Properties predicted by machine learning for materials that may not exist (not first-principles results)

Calculations on BaMoO<sub>3</sub> (111) on top of V<sub>2</sub>MoO<sub>8</sub> (010) with ML-r2SCAN+rVV10 (remark: this method failed a lab check) yield a work per unit area to separate the interface into two free surfaces of 3.65 J/m2.

With ML-r2SCAN+rVV10, we obtain for Ba<sub>2</sub>ZnAs<sub>2</sub> (010) on top of Si (110), fit 2 (remark: this method failed a lab check) a work per unit area to separate the interface into two free surfaces of 1.01 J/m2.

Calculations on Ti (10-10) on top of WC (10-11), fit 4 with ML-r2SCAN+rVV10 (remark: this method failed a lab check) yield a work per unit area to separate the interface into two free surfaces of 5.33 J/m2.

With ML-r2SCAN+rVV10, we obtain for Fm-3m LuS(100) on Pm-3m Sc3InN(100) (remark: this method failed a lab check) a work per unit area to separate the interface into two free surfaces of 1.56 J/m2.

With ML-r2SCAN+rVV10, we obtain for tetragonal BaTiO<sub>3</sub> (100) on top of monoclinic Ga<sub>2</sub>O<sub>3</sub> (100) (remark: this method failed a lab check) a work per unit area to separate the interface into two free surfaces of 1.93 J/m2.

Calculations on P63/mmc CrSb(0001) on P63mc CdSe(11-20) with ML-r2SCAN+rVV10 (remark: this method failed a lab check) yield a work per unit area to separate the interface into two free surfaces of 1.52 J/m2.

With ML-r2SCAN+rVV10, we obtain for LaNi<sub>2</sub> (100) on top of MgCl<sub>2</sub> (0001) (remark: this method failed a lab check) a work per unit area to separate the interface into two free surfaces of 0.25 J/m2.

With ML-r2SCAN+rVV10, we obtain for P21/m HfSe3(001) on P-3m1 CaMg2As2(0001) (remark: this method failed a lab check) a work per unit area to separate the interface into two free surfaces of 0.55 J/m2.

Calculations on K<sub>2</sub>SnCl<sub>6</sub> (100) on top of Si (100) with ML-r2SCAN+rVV10 (remark: this method failed a lab check) yield a work per unit area to separate the interface into two free surfaces of 0.43 J/m2.

Calculations on Ti<sub>3</sub>Al (0001) on top of Li<sub>2</sub>O (111), fit 2 with ML-r2SCAN+rVV10 (remark: this method failed a lab check) yield a work per unit area to separate the interface into two free surfaces of 0.76 J/m2.

With ML-r2SCAN+rVV10, we obtain for hexagonal BN (0001) on top of 4H SiC (10-10) (remark: this method failed a lab check) a work per unit area to separate the interface into two free surfaces of 0.41 J/m2.

With ML-r2SCAN+rVV10, we obtain for BaF<sub>2</sub> (110) on top of Zn<sub>2</sub>SnO<sub>4</sub> (001) [spinel (100)] (remark: this method failed a lab check) a work per unit area to separate the interface into two free surfaces of 0.97 J/m2.